# Output of a DFT surrogate for possibly hypothetical materials

[ML-r2SCAN+rVV10 shifted to the HSE06 gap] ZrSn2Se6 (space group P3m1): ordinary index no at 589 nm (E ⊥ c) = 3.90
[ML-r2SCAN+rVV10 shifted to the HSE06 gap] Cs2SrZnP2 (space group P-6m2): ordinary index no at 589 nm (E ⊥ c) = 3.16
[ML-r2SCAN shifted to the HSE06 gap] aluminum antimonide (space group P42/mnm): ordinary index no at 589 nm (E ⊥ c) = 3.61
[ML-r2SCAN+rVV10 shifted to the HSE06 gap] Tl2HfBr2Cl4 (space group I4/mmm): ordinary index no at 589 nm (E ⊥ c) = 2.09
[ML-r2SCAN shifted to the HSE06 gap+SOC] SbAsTeS2 (space group R3m): ordinary index no at 589 nm (E ⊥ c) = 5.36
[ML-r2SCAN+U+rVV10 shifted to the HSE06 gap] potassium hexachloromolybdate(IV) (space group R-3m): ordinary index no at 589 nm (E ⊥ c) = 2.01
[ML-r2SCAN+rVV10 shifted to the HSE06 gap] NaHCl2 (space group I4/mcm): ordinary index no at 589 nm (E ⊥ c) = 1.66
[ML-r2SCAN+U+rVV10 shifted to the HSE06 gap] Ag2FeBr4 (space group I-42m): ordinary index no at 589 nm (E ⊥ c) = 2.01
[ML-r2SCAN shifted to the HSE06 gap] Ba3EuBiO6 (space group R-3): ordinary index no at 589 nm (E ⊥ c) = 2.11
[ML-r2SCAN shifted to the HSE06 gap] Ba3ZnAs2O9 (space group P-3m1): ordinary index no at 589 nm (E ⊥ c) = 2.15
[ML-r2SCAN shifted to the HSE06 gap] Cs3Mo2O7Br (space group P63/mmc): ordinary index no at 589 nm (E ⊥ c) = 1.82
[ML-r2SCAN shifted to the HSE06 gap] Al10In5As3C9 (space group P63/mmc): ordinary index no at 589 nm (E ⊥ c) = 3.51
[ML-r2SCAN+U shifted to the HSE06 gap] SrNi2TeS6 (space group R3): ordinary index no at 589 nm (E ⊥ c) = 3.78
[ML-r2SCAN shifted to the HSE06 gap] TlV3Hg3F19 (space group R3m): ordinary index no at 589 nm (E ⊥ c) = 1.70
[ML-r2SCAN shifted to the HSE06 gap] RbInO2 (space group I-42d): ordinary index no at 589 nm (E ⊥ c) = 1.85
[ML-r2SCAN shifted to the HSE06 gap] Ag2ZnSiO4 (space group I-4): ordinary index no at 589 nm (E ⊥ c) = 2.01